To the reader: each result here is what a machine-learned model estimates the named functional would give, not a calculation or measurement. Some random noise has been added.

Evaluating the segregation energy per dopant atom for the amorphous B0.9Hf0.1O1.55/Si(001) heterointerface hosting the Ni_i defect (remark: an idealized interface; a learned potential made the glass) with ML-r2SCAN gives -0.20 eV.
Checked the ML-r2SCAN segregation energy (energy change on moving the dopant from inside the semiconductor to its most stable interface site) for a single Sn atom replacing Ge where Hf3Ge2 meets Ge(110) (remark: an idealized interface) and got -0.6 eV.
For Mg substituting for Si at an interface site in the Li/SiGe(110) stack (remark: an idealized interface), the interface segregation energy (lowest-energy interface site minus semiconductor bulk site) expected from ML-r2SCAN is about -1.8 eV.
Within the ML-r2SCAN approximation, the bulk-to-interface transfer energy (dopant energy at the best interface site minus that in the semiconductor) for the Ti_i defect where Pd meets Ge(001) (remark: an idealized interface) takes the value -1.76 eV.
Estimated dopant segregation energy (positive if the dopant prefers the semiconductor interior to every interface site) for Be at a site normally held by Si at the plane of contact between TiAl and Si(111) (remark: an idealized interface) (ML-r2SCAN): about -1.5 eV.
Our ML-r2SCAN estimate of the interfacial segregation energy for an interstitial Ni atom located at the Ge(111)/PdSi boundary (remark: an idealized interface) is -1.6 eV.
Question: For one Sb atom in place of a host Si atom at the boundary between Si(001) and a film of amorphous Ta0.6Si0.4O2.3 (remark: an idealized interface; a learned potential made the glass), what is the segregation energy per dopant atom in ML-r2SCAN? Answer: about -0.7 eV.
For Al on the Si sublattice placed at the amorphous Y0.8Al0.2O1.5-on-Si(001) interface (remark: an idealized interface; a learned potential made the glass), the interfacial segregation energy at the ML-r2SCAN level of theory is -0.97 eV.
The ML-r2SCAN prediction for the interface segregation energy of the Te-on-Si substitution at the interface of Pt2Si on Si(111) (remark: an idealized interface) is about -1.8 eV.
The ML-r2SCAN number for the interfacial segregation energy of Cu at an interstitial site at the Mo3Si/Ge(110) interface (remark: an idealized interface) is -1.7 eV.
What does ML-r2SCAN give for the segregation energy (final minus initial energy as the dopant leaves the semiconductor interior for the best interface site) of interstitial Co sitting between the YB2 (relaxed from COD 1510853) film and the Si(001) surface (remark: an idealized interface)? -2.00 eV.
The entry for the H interstitial at the interface of amorphous In0.8Nb0.2O1.7 on Si(001) (remark: an idealized interface; a learned potential made the glass) records the ML-r2SCAN interface segregation energy (lowest-energy interface site minus semiconductor bulk site) as about -1.7 eV.
In this work, the energy of segregation (dopant at the optimal interface site minus dopant in the semiconductor) for interstitial Li at the junction of Gd5Si3 (relaxed from COD 1533596) and Ge(111) (remark: an idealized interface) at the ML-r2SCAN level is about -0.52 eV.
The interface segregation energy (referenced to the dopant inside the semiconductor, negative if the best interface site attracts it) obtained with ML-r2SCAN for interstitial Au at the junction of AuAl2 and SiGe(001) (remark: an idealized interface) is -2.50 eV.
ML-r2SCAN | substitutional Se on the Si site sitting between the Ti film and the Si(001) surface (remark: an idealized interface) | segregation energy per atom (most stable interface position minus a position inside the semiconductor) | -2.9 eV
Within the ML-r2SCAN approximation, the solute segregation energy (energy with the dopant at its preferred interface site less that with it in the semiconductor) for Zn at an interstitial site where ScNi2Ga (relaxed from COD 1523490) meets Si(001) (remark: an idealized interface) takes the value -1.61 eV.
